{"compound": "La2Nb2Al5Pd8Rh6", "space_group": "Fmmm", "method": "ML-DFT-r2SCAN", "stiffness coefficient c11 [GPa]": 245}
{"compound": "Al5Zn2Sn2Au8", "space_group": "P-4m2", "method": "ML-DFT-r2SCAN", "stiffness coefficient c11 [GPa]": 146}
{"compound": "ScNi2ZnAl2", "space_group": "P-3m1", "method": "ML-DFT-r2SCAN", "stiffness coefficient c11 [GPa]": 230}
{"compound": "TaCrSi", "space_group": "C2/m", "method": "ML-DFT-r2SCAN", "stiffness coefficient c11 [GPa]": 353}
{"compound": "LaTiSbP", "space_group": "P6_3mc", "method": "ML-DFT-r2SCAN", "stiffness coefficient c11 [GPa]": 124}
{"compound": "SiAg12GeH24", "space_group": "P4mm", "method": "ML-DFT-r2SCAN", "stiffness coefficient c11 [GPa]": 92}
{"compound": "TbAsAl", "space_group": "P-62m", "method": "ML-DFT-r2SCAN", "stiffness coefficient c11 [GPa]": 143}
{"compound": "Li2MgGeSe4", "space_group": "Pmn2_1", "method": "ML-DFT-r2SCAN", "stiffness coefficient c11 [GPa]": 61}
{"compound": "V9Cu7NiMo7O48", "space_group": "P-31c", "method": "ML-r²SCAN+U", "stiffness coefficient c11 [GPa]": 200}
{"compound": "ScPd5Si2", "space_group": "Immm", "method": "ML-DFT-r2SCAN", "stiffness coefficient c11 [GPa]": 219}
{"compound": "VSiSe", "space_group": "Pca2_1", "method": "ML-DFT-r2SCAN", "stiffness coefficient c11 [GPa]": 197}
{"compound": "CaAlON", "space_group": "Pca2_1", "method": "ML-DFT-r2SCAN", "stiffness coefficient c11 [GPa]": 220}